{"compound": "glassy Si68C15N17 (at.%, ρ = 2.505 g/cm³)", "method": "ML-r2SCAN+rVV10", "remark": "a learned potential made the glass", "tensile modulus [GPa]": 160}
{"compound": "glassy (SnO2)0.913(P2O5)0.087", "method": "ML-r2SCAN+rVV10", "remark": "a learned potential made the glass", "tensile modulus [GPa]": 105}
{"compound": "amorphous Hf68Ta19Zr7Si6 oxide", "method": "ML-r2SCAN+rVV10", "remark": "a learned potential made the glass", "tensile modulus [GPa]": 133}
{"compound": "glassy As33S67", "method": "ML-r2SCAN+rVV10", "remark": "a learned potential made the glass", "tensile modulus [GPa]": 13}